A fitted model's guesses for real and hypothetical materials:

Compound; Symmetry; Method; ΔE_f [eV per atom]
CdFeSc2S5; P21/m; ML-r2SCAN+U+rVV10; -1.5